Task: estimate the ML-r2SCAN result for La4S3 [R-3m].
Answer: electrical resistivity at 300 K 63 μΩ cm

Q: What does ML-r2SCAN give for weberite-type Ag2MgGaF7?
A: The CBM effective mass is 0.52 mₑ.

Task: estimate the ML-HSE06 + spin-orbit coupling result for the In0.3125Al0.6875As0.375Sb0.625/AlAs1−xSbx (x = 0.9375) heterojunction on GaSb(001) (remark: this method failed a lab check).
Answer: valence band offset ΔE_v (positive if lower in the second layer) -0.01 eV

Q: What does ML-r2SCAN+rVV10 with HSE06 band edges give for the LaSeF(0001) [P63/mmc]/Te(10-10) [P3121] interface?
A: The valence band offset ΔE_v (positive if lower in the substrate) is -0.56 eV.

Q: What does ML-r2SCAN+U give for W2RhO2(SeO4) [C2/c, No. 15]?
A: The formation enthalpy is -1.62 eV per atom.

Task: estimate the ML-HSE06 + spin-orbit coupling result for In0.875Ga0.125As0.4375P0.5625/AlAs0.375Sb0.625 on GaSb(110) (remark: this method failed a lab check).
Answer: conduction band offset ΔE_c (positive if lower in the first layer) 1.17 eV

Task: estimate the ML-r2SCAN result for crystalline TiAlN2 on amorphous HfO2 with 7 O/nm² between them (remark: a learned potential made the glass).
Answer: unrelaxed work of separation 5.05 J/m2

Q: What does ML-r2SCAN+rVV10 with HSE06 band edges give for a Pt(001)/YF3(111) stack?
A: The Schottky barrier to the conduction band is 5.18 eV.